Estimates for ideal, clean interfaces

Within ML-predicted r²SCAN+rVV10, ScAl₃ (111) [Pm3̄m] grown on PbF₂ (110) [Fm3̄m] (remark: this method failed a lab check: work of separation) is found to have a work of interfacial separation of 0.7 J m-2.

Within ML-predicted r²SCAN+rVV10, Nb₆C₅ (111̄) [C2/m] grown on InPS₄ (100) [I4̄] (remark: this method failed a lab check: work of separation) is found to have a work of interfacial separation of 2.63 J m-2.

AuZn (110) [Pm3̄m] grown on InGaSb₂ (100) [P4̄m2] [zincblende (110)] was studied in ML-predicted r²SCAN+rVV10 (remark: this method failed a lab check: work of separation), where its work of interfacial separation equals 1.2 J m-2.

WB₂ (0001) [P6₃/mmc] grown on NaYS₂ (0001) [R3̄m] was studied in ML-predicted r²SCAN+rVV10 (remark: this method failed a lab check: work of separation), where its work of interfacial separation equals 0.48 J m-2.

Within ML-predicted r²SCAN+rVV10, Im-3m Ra(100) on P4/mmm MnIr(110) is found to have a work of interfacial separation of 1.88 J m-2.

ZrGe (001) [Pnma] grown on PdHg (110) [P4/mmm] was studied in ML-predicted r²SCAN+rVV10, where its work of interfacial separation equals 1.97 J m-2.

W₅Si₃ (110) [I4/mcm] grown on CsAu (110) [Pm3̄m] was studied in ML-predicted r²SCAN+rVV10 (remark: this method failed a lab check: work of separation), where its work of interfacial separation equals 1.44 J m-2.

Within ML-predicted r²SCAN+rVV10, TaN (101̄0) [P6̄m2] grown on Ba₂NF (0001) [R3̄m] (remark: this method failed a lab check: work of separation) is found to have a work of interfacial separation of 0.98 J m-2.

Within ML-predicted r²SCAN+rVV10, MoO₂ (101̄) [P2₁/c] grown on LuPd (111) [Pm3̄m] is found to have a work of interfacial separation of 2.43 J m-2.

Hf₃Si₂ (100) [P4/mbm] grown on LaTe (100) [Fm3̄m] was studied in ML-predicted r²SCAN+rVV10, where its work of interfacial separation equals 1.55 J m-2.

Within ML-predicted r²SCAN+rVV10, Pm-3n Mo3Si(100) on Pm-3m MgPd(110) is found to have a work of interfacial separation of 2.82 J m-2.

TaSi₂ (0001) [P6₄22] grown on YbSi₂ (112̄0) [P6/mmm] was studied in ML-predicted r²SCAN+rVV10, where its work of interfacial separation equals 2.37 J m-2.

V₂C (110) [Pbcn] grown on CuAlS₂ (110) [I4̄2d] was studied in ML-predicted r²SCAN+rVV10 (remark: this method failed a lab check: work of separation), where its work of interfacial separation equals 2.8 J m-2.

LaAlO₃ (110) [Pm3̄m] grown on GeTe (112̄0) [R3m] was studied in ML-predicted r²SCAN+rVV10, where its work of interfacial separation equals 0.47 J m-2.

MoO₂ (100) [P4₂/mnm] grown on Ba₂HfS₄ (001) [I4/mmm] was studied in ML-predicted r²SCAN+rVV10 (remark: this method failed a lab check: work of separation), where its work of interfacial separation equals 0.76 J m-2.

Within ML-predicted r²SCAN+rVV10, Re(0001) on Li2O(111) (antifluorite structure) (remark: this method failed a lab check: a work of adhesion's change between two substrates) is found to have a work of separation (WoS) of 0.65 J m-2.

Within ML-predicted r²SCAN+rVV10, Mn₂Au (110) [I4/mmm] grown on BaTiO₃ (210) [P4mm] (remark: this method failed a lab check: work of separation) is found to have a work of interfacial separation of 1.49 J m-2.

TiSb₂ (101) [I4/mcm] grown on Er₂O₂Se (0001) [P3̄m1] was studied in ML-predicted r²SCAN+rVV10 (remark: this method failed a lab check: work of separation), where its work of interfacial separation equals 0.98 J m-2.

Tl (0001) on ZrO₂ (001) (baddeleyite type) was studied in ML-predicted r²SCAN+rVV10 (remark: this method failed a lab check: a work of adhesion's change between two substrates), where its work of separation (WoS) equals 0.49 J m-2.

Ti₂O (0001) [P3̄m1] grown on NiSb (101̄0) [P6₃/mmc] was studied in ML-predicted r²SCAN+rVV10, where its work of interfacial separation equals 2.96 J m-2.

IrO₂ (100) [P4₂/mnm] grown on ZrO₂ (111) [Fm3̄m] was studied in ML-predicted r²SCAN+rVV10 (remark: this method failed a lab check: work of separation), where its work of interfacial separation equals 2.73 J m-2.

Within ML-predicted r²SCAN+rVV10, Mo (100) [Im3̄m] grown on V₂AlC (0001) [P6₃/mmc] is found to have a work of interfacial separation of 4.97 J m-2.

Within ML-predicted r²SCAN+rVV10, P42/mnm IrO2(110) on Pm-3m HoRh(100) is found to have a work of interfacial separation of 4.98 J m-2.

Within ML-predicted r²SCAN+rVV10, Pt₂Si (112) [I4/mmm] grown on Ag₃Sn (100) [Pmmn] is found to have a work of interfacial separation of 2.21 J m-2.

Rh (111) [Fm3̄m] grown on TiTc (111) [Pm3̄m] was studied in ML-predicted r²SCAN+rVV10, where its work of interfacial separation equals 5.02 J m-2.

Within ML-predicted r²SCAN+rVV10, Ir₄Si₅ (001) [P2₁/m] grown on PtTe₂ (0001) [P3̄m1] is found to have a work of interfacial separation of 1.1 J m-2.

Mo₃Si (110) [Pm3̄n] grown on Sr₃SiO (100) [Pnma] was studied in ML-predicted r²SCAN+rVV10 (remark: this method failed a lab check: work of separation), where its work of interfacial separation equals 2.37 J m-2.

Within ML-predicted r²SCAN+rVV10, ScB₂ (101̄1) [P6/mmm] grown on La₁₀Si₈O₃ (101̄0) [P6/mmm] is found to have a work of interfacial separation of 2.24 J m-2.

ZrPtGe (001) [Pnma] grown on Pd₇Se₄ (010) [P2₁2₁2] was studied in ML-predicted r²SCAN+rVV10, where its work of interfacial separation equals 2.82 J m-2.

Within ML-predicted r²SCAN+rVV10, CoF₂ (100) [P4₂/mnm] grown on RuSi (100) [P2₁3] is found to have a work of interfacial separation of 0.86 J m-2.

Within ML-predicted r²SCAN+rVV10, Cmcm NiB(111) on P63/mmc Re(10-10) is found to have a work of interfacial separation of 4.76 J m-2.

NbB (111) [Cmcm] grown on La₂SiO₅ (010) [P2₁/c] was studied in ML-predicted r²SCAN+rVV10 (remark: this method failed a lab check: work of separation), where its work of interfacial separation equals 1.53 J m-2.